A machine-learned model estimated all of the following values to approximate the stated functional; they are not calculations or measurements. Some random noise has been added.

When Y(0001) on tetragonal zirconia-type ZrO2(001) with 7.0 atoms of B per square nanometre trapped beneath the film (remark: this method failed a lab check: a work of adhesion's change between two substrates) is treated with ML-estimated r2SCAN+rVV10, the relaxed adhesion energy (work per area to split the interface, minimized over which surface keeps the impurity) is about 1.54 J/m2.
For the neutral binding energy (referenced to the two isolated neutral defects, positive if pairing is favoured) of one Sr atom in place of a host Ge atom immediately neighbouring the C interstitial in Ge (Fd-3m), ML-estimated HSE06 yields 2.1 eV.
Applied to Au occupying one Si site adjacent to the Sn-on-Ge substitution in SiGe, ordered as zinc blende (the real alloy is random) (remark: all defects neutral), ML-estimated HSE06 gives the defect-pair binding energy as about 0.28 eV.
Checked the ML-estimated HSE06 interstitial trapping energy (energy before capture minus energy after, neutral charge states throughout) for one Ta atom in an interstitial position held at a vacancy decorated with two Se on adjacent substitutional sites in silicon and got 1.37 eV.
ML-estimated r2SCAN+rVV10 puts the relaxed work of separation for Ru(0001)/YF3(001) (β-YF3 structure) with 4.6e14 atoms/cm² of B between film and substrate (remark: this method failed a lab check: a work of adhesion's change between two substrates) at 1.1 J/m2.
Q: What is the ML-estimated r2SCAN interface segregation energy for V3Pd on Si(111) with the B_i defect at the interface (remark: an idealized interface)? A: -3.07 eV.
The ML-estimated r2SCAN prediction for the interfacial segregation energy (energy at the preferred interface site, taking the semiconductor interior as zero) of an interstitial Zr atom at the Si(111) face beneath a layer of PdH (remark: an idealized interface) is about -3.15 eV.
Property: segregation energy (final minus initial energy as the dopant leaves the semiconductor interior for the best interface site); system: B at a site normally held by Si at the boundary between Si(001) and a film of amorphous B0.9Hf0.1O1.55 (remark: an idealized interface; a learned potential made the glass); ML-estimated r2SCAN value: 0.11 eV.
In ML-estimated r2SCAN, the segregation energy per dopant atom associated with an interstitial Hf atom at the plane of contact between amorphous TaYO4 and Si(001) (remark: an idealized interface; a learned potential made the glass) is -1.8 eV.
Applied to the Ti interstitial at the boundary between Si(001) and a film of Yb (fcc) (remark: an idealized interface), ML-estimated r2SCAN gives the bulk-to-interface segregation energy as -0.20 eV.
The ML-estimated HSE06 value of the neutral complex binding energy for the first-neighbour pair formed by an extra Mo atom between lattice sites and H at a site normally held by O in Cu2O (Pn-3m) is about 1.28 eV.
Checked the ML-estimated r2SCAN segregation energy per atom (most stable interface position minus a position inside the semiconductor) for the Co_i defect at an interface site in the Y3Si5/SiGe(001) stack (remark: an idealized interface) and got -1.3 eV.
